Properties predicted by machine learning for possibly hypothetical materials (not simulated directly)

- tetragonal MoO2 (001)/cubic NaCl (100) interface: ML-r2SCAN+rVV10 with HSE06 band edges (remark: this method failed a lab check) electron barrier 2.6 eV
- hexagonal Zr (10-11)/orthorhombic GeSe (100) interface: ML-r2SCAN+rVV10 with HSE06 band edges (remark: this method failed a lab check) electron barrier 0.4 eV
- cubic PtSn2 (111)/trigonal CaZn2As2 (0001) interface, fit 4: ML-r2SCAN+rVV10 with HSE06 band edges (remark: this method failed a lab check) electron barrier 1.0 eV
- Pm-3n W(111) on Pnma Sb2Se3(100): ML-r2SCAN+rVV10 with HSE06 band edges (remark: this method failed a lab check) electron barrier 0.7 eV
- I4/mcm Fe2B(101) on F-43m BAs(110): ML-r2SCAN+rVV10 with HSE06 band edges (remark: this method failed a lab check) electron barrier 1.3 eV
- Pm-3m PdCu3(110) on P63mc ZnS(10-10) [4H polytype]: ML-r2SCAN+rVV10 with HSE06 band edges (remark: this method failed a lab check) electron barrier 1.6 eV
- orthorhombic Pd3Te2 (021)/cubic SnF3 (100) interface: ML-r2SCAN+rVV10 with HSE06 band edges (remark: this method failed a lab check) electron barrier 1.4 eV
- R-3m PtCoO2(01-12) on R3m Sb2TeSe2(0001): ML-r2SCAN+rVV10 with HSE06 band edges (remark: this method failed a lab check) electron barrier -0.1 eV
- cubic YPt3 (100)/monoclinic Nb2O5 (100) interface: ML-r2SCAN+rVV10 with HSE06 band edges (remark: this method failed a lab check) electron barrier 0.4 eV
- tetragonal TiAlN2 (001) [rock salt (100)]/orthorhombic InOF (101) interface: ML-r2SCAN+rVV10 with HSE06 band edges (remark: this method failed a lab check) electron barrier -0.4 eV
- hcp Tl (10-10)/monoclinic As2S3 (010) interface: ML-r2SCAN+rVV10 with HSE06 band edges (remark: this method failed a lab check) electron barrier 0.7 eV
- Pm-3m BaNbO3(110) on Ibam Ba2ZnBi2(010): ML-r2SCAN+rVV10 with HSE06 band edges (remark: this method failed a lab check) electron barrier 0.1 eV
- hexagonal Pt2B (0001)/orthorhombic TlF (100) interface: ML-r2SCAN+rVV10 with HSE06 band edges (remark: this method failed a lab check) electron barrier 1.3 eV
- cubic Ir (100)/cubic BAs (111)B interface, fit 2: ML-r2SCAN+rVV10 with HSE06 band edges (remark: this method failed a lab check) electron barrier 1.4 eV
- I4/mmm NbPd3(001) on Cmcm BaCu4S3(010): ML-r2SCAN+rVV10 with HSE06 band edges (remark: this method failed a lab check) electron barrier -0.1 eV
- hexagonal TiB2 (0001)/chalcopyrite ZnSnSb2 (110) interface: ML-r2SCAN+rVV10 with HSE06 band edges (remark: this method failed a lab check) electron barrier 0.2 eV